Surrogate-model predictions

At the surrogate r2SCAN level, S atom at an interstitial site carrying total charge -2 in 4H-SiC shows a hopping barrier for long-range diffusion of 1.55 eV. According to ML-r2SCAN, Au interstitial carrying total charge +1 in GaSb (zinc-blende) has a migration enthalpy of 0.34 eV. According to ML-predicted HSE06, interstitial W diffusion in Si (Fd-3m) (diamond-cubic, charge +1) has an energy barrier for diffusion (excluding formation) of 2.17 eV. According to surrogate r2SCAN, Ag in interstitial configuration in charge state +2 in Si2N2O (orthorhombic) has a diffusion barrier of 0.65 eV. According to ML-HSE06, Pd(i) in charge state +3 in In2O3 (bixbyite) has a diffusion barrier of 1.35 eV. At the ML-HSE06 level, Mn_Y + V_Y complex carrying total charge -4 in YOF (R-3m) (rhombohedral) shows a kinetic barrier to long-range diffusion of 2.8 eV.